- LaTb3As4O16 [P212121]: ML-r2SCAN, quasi-harmonic to first order α_V/3 at room temperature (r2SCAN) 5.6 ×10⁻⁶ K⁻¹
- Si2TbO6H [Pmn2_1]: ML-r2SCAN, quasi-harmonic to first order α_V/3 at room temperature (r2SCAN) 5.4 ×10⁻⁶ K⁻¹
- Mg4GaSnPd2 intermetallic [P2_1/m]: ML-r2SCAN, quasi-harmonic to first order α_V/3 at room temperature (r2SCAN) 17.2 ×10⁻⁶ K⁻¹
- cadmium ruthenium oxide (CdRuO3) [Pmn2_1]: ML-r2SCAN meta-GGA α_V/3 at room temperature 6.9 ×10⁻⁶ K⁻¹
- hafnium titanium silicide (HfTiSi) [Pnma]: ML-r2SCAN, quasi-harmonic to first order α_V/3 at room temperature (r2SCAN) 7.2 ×10⁻⁶ K⁻¹
- V8AlTi4Si2C3 [P6_3/mmc]: ML-r2SCAN meta-GGA α_V/3 at room temperature 6.5 ×10⁻⁶ K⁻¹
- Sc3Pd4Ge2In2 [Immm]: ML-r2SCAN, quasi-harmonic to first order α_V/3 at room temperature (r2SCAN) 13.2 ×10⁻⁶ K⁻¹
- neodymium gadolinium hafnium oxide (Nd4Gd2Hf6O21) [P-1]: ML-r2SCAN, quasi-harmonic to first order α_V/3 at room temperature (r2SCAN) 7.6 ×10⁻⁶ K⁻¹
- ScRu6As4 [P-6m2]: ML-r2SCAN, quasi-harmonic to first order α_V/3 at room temperature (r2SCAN) 8.2 ×10⁻⁶ K⁻¹
- Nb4SnGa3 intermetallic [P2_1/m]: ML-r2SCAN meta-GGA α_V/3 at room temperature 8.7 ×10⁻⁶ K⁻¹
- BaGe7Te8 [R3m]: ML-r2SCAN+rVV10 α_V/3 at room temperature 14.9 ×10⁻⁶ K⁻¹
- GeIr2O6 [Cc]: ML-r2SCAN meta-GGA α_V/3 at room temperature 4.5 ×10⁻⁶ K⁻¹
- Ba10(PO4)6S [P-3]: ML-r2SCAN meta-GGA α_V/3 at room temperature 13.1 ×10⁻⁶ K⁻¹
- hafnium vanadium gold carbide (HfV3AuC3) [P6_3/mmc]: ML-r2SCAN, quasi-harmonic to first order α_V/3 at room temperature (r2SCAN) 7.0 ×10⁻⁶ K⁻¹
- Nd2S8Se2 [C2/c]: ML-r2SCAN+rVV10, quasi-harmonic to first order α_V/3 at room temperature (r2SCAN) 18.0 ×10⁻⁶ K⁻¹
- tin selenide (SnSe) [R3m]: ML-r2SCAN+rVV10, quasi-harmonic to first order α_V/3 at room temperature (r2SCAN) 14.5 ×10⁻⁶ K⁻¹
- Ru2Ir4PaSc6Hf3 [P4]: ML-r2SCAN, quasi-harmonic to first order α_V/3 at room temperature (r2SCAN) 7.6 ×10⁻⁶ K⁻¹
- hafnium nitride (HfN2) [I4/mmm]: ML-r2SCAN meta-GGA α_V/3 at room temperature 7.2 ×10⁻⁶ K⁻¹
- cubic Ti2C: ML-r2SCAN meta-GGA α_V/3 at room temperature 4.8 ×10⁻⁶ K⁻¹
- zirconium titanium cobalt selenide (Zr3Ti3Co6Se10) [C222_1]: ML-r2SCAN, quasi-harmonic to first order α_V/3 at room temperature (r2SCAN) 10.5 ×10⁻⁶ K⁻¹
- Au2S [Pn-3m]: ML-r2SCAN+rVV10 α_V/3 at room temperature 2.6 ×10⁻⁶ K⁻¹
- PmMgGe [I4/mmm]: ML-r2SCAN meta-GGA α_V/3 at room temperature 12.5 ×10⁻⁶ K⁻¹
- gadolinium hafnium oxide (Gd2HfO5) [Cmcm]: ML-r2SCAN meta-GGA α_V/3 at room temperature 4.0 ×10⁻⁶ K⁻¹
- scandium nickel phosphide (Sc2NiP) [Amm2]: ML-r2SCAN+rVV10 α_V/3 at room temperature 10.4 ×10⁻⁶ K⁻¹
- magnesium cobalt sulfide (MgCo2S4) [Pnma]: ML-r2SCAN, quasi-harmonic to first order α_V/3 at room temperature (r2SCAN) 8.5 ×10⁻⁶ K⁻¹
- CaLa3Pt2 [Pmc21]: ML-r2SCAN, quasi-harmonic to first order α_V/3 at room temperature (r2SCAN) 11.2 ×10⁻⁶ K⁻¹
- Bi2Cr3O12 [P-1]: ML-r2SCAN, quasi-harmonic to first order α_V/3 at room temperature (r2SCAN) 12.5 ×10⁻⁶ K⁻¹
- SnMg2KGeP9 [I-4]: ML-r2SCAN, quasi-harmonic to first order α_V/3 at room temperature (r2SCAN) 9.8 ×10⁻⁶ K⁻¹
- Pd3Ag [Pm-3m]: ML-r2SCAN, quasi-harmonic to first order α_V/3 at room temperature (r2SCAN) 13.3 ×10⁻⁶ K⁻¹
- Pd2Ga10Al6Mg4La3 [I4/mmm]: ML-r2SCAN+rVV10, quasi-harmonic to first order α_V/3 at room temperature (r2SCAN) 14.6 ×10⁻⁶ K⁻¹
- SnGe2MoAsAu [I-4m2]: ML-r2SCAN, quasi-harmonic to first order α_V/3 at room temperature (r2SCAN) 9.7 ×10⁻⁶ K⁻¹
- As5Se8 [F-43m]: ML-r2SCAN, quasi-harmonic to first order α_V/3 at room temperature (r2SCAN) 16.9 ×10⁻⁶ K⁻¹